Rough figures, taken from calculations and perturbed at random

compound	symmetry	system	method	remark	result
wurtzite AlN	P63mc	Be_Al-Ca_Al complex	approximate HSE06	the host may rearrange around Be_Al–Ca_Al(+2)	pair binding energy (Be_Al(0) + Ca_Al(+1) + h⁺ → Be_Al–Ca_Al(+2)) 1.1 eV
monoclinic HfO2	P21/c	extra, interstitial Cu atom beside Zr replacing a Hf atom	approximate HSE06	-	stabilization energy of the pair in Zr_Hf(0) + Cu_i(-1) → Zr_Hf–Cu_i(-1) 0.15 eV
hexagonal BN	-	Al on B's site next to N on B's site	approximate HSE06	-	binding energy of the complex formed via Al_B(0) + N_B(+1) → Al_B–N_B(+1) 0.48 eV
4H-SiC	-	B in place of one Si atom beside an Al atom occupying a Si site	approximate HSE06	-	binding energy evaluated at mid-gap -0.84 eV
HfZrO4	Pc	complex of W at a Hf site and a vacancy on the O site, an ordered alloy	approximate HSE06	-	neutral-state association energy 0.94 eV
α-quartz SiO2	-	Hf on Si's site next to N on O's site	approximate HSE06	-	binding energy for all-neutral constituents -0.35 eV
α-Al2O3	-	Ge on the Al site next to a Zr_Al substitution	approximate HSE06	-	equilibrium binding energy at the valence band's top -0.52 eV
hexagonal GaN	-	complex of a F atom occupying a N site and substitutional S on the N sublattice	approximate HSE06	-	binding energy (positive if they attract) (between neutral defects) 0.57 eV